ML-r2SCAN+rVV10 gives a-Al$_{0.51}$Si$_{0.33}$Ti$_{0.16}$O$_{1.75}$ (remark: a learned potential made the glass) a density of 2.91 g/cc.

ML-r2SCAN+rVV10 gives amorphous silicon aluminum oxynitride (Si$_{0.88}$Al$_{0.12}$O$_{1.435}$N$_{0.337}$) (remark: a learned potential made the glass) a density of 2.48 g/cc.

ML-r2SCAN+rVV10 predicts that a-As$_{0.46}$Si$_{0.29}$Sb$_{0.15}$Ge$_{0.1}$ (remark: a learned potential made the glass) has a density of 4.58 g/cc.

ML-r2SCAN+rVV10 gives amorphous silicon yttrium oxynitride (Si$_{0.86}$Y$_{0.14}$O$_{0.985}$N$_{0.63}$) (remark: a learned potential made the glass) a density of 3.07 g/cc.

ML-DFT-r2SCAN gives Ni$_{0.54}$Cu$_{0.46}$ metallic glass (remark: a learned potential made the glass) a density of 9.06 g/cc.

ML-r2SCAN+rVV10 predicts that a-Er$_{0.57}$S$_{0.27}$P$_{0.11}$Sb$_{0.05}$ (remark: a learned potential made the glass) has a density of 8.42 g/cc.

ML-DFT-r2SCAN predicts that amorphous Ta67Mo14B16Si3 (remark: a learned potential made the glass) has a density of 14.43 g/cc.

ML-r2SCAN+rVV10 predicts that a-Se$_{0.5}$Sb$_{0.19}$As$_{0.17}$Si$_{0.14}$ (remark: a learned potential made the glass) has a density of 4.37 g/cc.

ML-r2SCAN+rVV10 gives amorphous Sn78Mg22 oxide (remark: a learned potential made the glass) a density of 6.06 g/cc.

ML-r2SCAN+rVV10 predicts that amorphous aluminum zirconium oxynitride (Al$_{0.87}$Zr$_{0.13}$O$_{0.9}$N$_{0.443}$) (remark: a learned potential made the glass) has a density of 3.52 g/cc.

ML-r2SCAN+rVV10 predicts that a-In$_{0.59}$Ta$_{0.41}$O$_{1.91}$ (remark: a learned potential made the glass) has a density of 7.50 g/cc.

ML-r2SCAN+rVV10 predicts that a-Se$_{0.49}$Ge$_{0.4}$Te$_{0.11}$ (remark: a learned potential made the glass) has a density of 4.64 g/cc.

ML-DFT-r2SCAN predicts that amorphous Co82Fe13B5 (remark: a learned potential made the glass) has a density of 8.59 g/cc.

ML-r2SCAN+rVV10 predicts that a-Te$_{0.36}$S$_{0.24}$Ta$_{0.2}$Se$_{0.2}$ (remark: a learned potential made the glass) has a density of 5.80 g/cc.

ML-r2SCAN+rVV10 gives a-Te$_{0.46}$S$_{0.35}$Sn$_{0.19}$ (remark: a learned potential made the glass) a density of 4.88 g/cc.

ML-r2SCAN+rVV10 predicts that a-Hf$_{0.54}$Sc$_{0.23}$Zr$_{0.16}$Ti$_{0.07}$O$_{1.89}$ (remark: a learned potential made the glass) has a density of 7.35 g/cc.